# Output of a DFT surrogate for real and hypothetical materials

[ML-HSE06] Ca₂ScGaO₅ (Ima2), Ga antisite on the Ca site (remark: further charges may be stable): (0/+) charge transition level above the VBM = 3.67 eV
[ML-DD-RSH-CAM] molybdenum trioxide (Pnma), Br at the O position (remark: further charges may be stable): (0/+) charge transition level above the VBM = 2.78 eV
[ML-HSE06] PN2H (P2/c), C on N's site (remark: further charges may be stable): (0/+) charge transition level above the VBM = 0.43 eV
[ML-r2SCAN with HSE06 band edges] MgZrN₂ (P3m1), Mg antisite on the N site (remark: further charges may be stable): (0/+) charge transition level above the VBM = 2.62 eV
[ML-r2SCAN+rVV10 with HSE06 band edges] CdIn₂GeAs₄ (I4̄2m), interstitial H atom (remark: further charges may be stable): (0/+) charge transition level above the VBM = 0.45 eV
[ML-DD-RSH-CAM] ordered In₀.₇₅Al₀.₂₅Sb (P4̄3m), Sn at the In position (remark: further charges may be stable): (0/+) charge transition level above the VBM = 0.94 eV
[ML-r2SCAN+rVV10 with HSE06 band edges] BaCaMgZnS4 (C2/c), S vacancy (remark: further charges may be stable): (0/+) charge transition level above the VBM = 2.03 eV
[ML-HSE06] KRb3Li2Lu2F12 (Pna21), Ca on Rb's site (remark: further charges may be stable): (0/+) charge transition level above the VBM = 7.91 eV
[ML-r2SCAN with HSE06 band edges] SrBiO₂Br (Cmcm), S at the Br position (remark: further charges may be stable): (0/+) charge transition level above the VBM = 0.68 eV
[ML-r2SCAN with HSE06 band edges] CaSnF₆ (Fm3̄m), Sb at the Sn position (remark: further charges may be stable): (0/+) charge transition level above the VBM = 5.66 eV
[ML-r2SCAN with HSE06 band edges] Sr₂CuGaO₃S (P4/nmm), Si at the Ga position (remark: further charges may be stable): (0/+) charge transition level above the VBM = 2.03 eV
[ML-DD-RSH-CAM] La₂Pd₂O₅ (P4₂/m), native O interstitial (remark: further charges may be stable): (0/+) charge transition level above the VBM = 0.72 eV
[ML-r2SCAN+rVV10 with HSE06 band edges] Na3BN2 (P21/c), Na vacancy (remark: further charges may be stable): (0/+) charge transition level above the VBM = 0.26 eV
[ML-r2SCAN with HSE06 band edges] Mo2Pd3Br8Cl12 (Fdd2), interstitial Cl (remark: further charges may be stable): (0/+) charge transition level above the VBM = 0.84 eV
[ML-r2SCAN] tungsten disulfide (P6₃/mmc), interstitial H atom (remark: further charges may be stable): (0/+) charge transition level above the VBM = 1.06 eV
[ML-r2SCAN with HSE06 band edges] AgCd₂AlO₄ (I4̄2m), interstitial H atom (remark: further charges may be stable): (0/+) charge transition level above the VBM = 1.36 eV